Surrogate-model predictions

Within ML-r2SCAN+rVV10, Ir (111) grown on Fe3Al2Si4 (021) is found to have a work of separation of 4.99 J/m².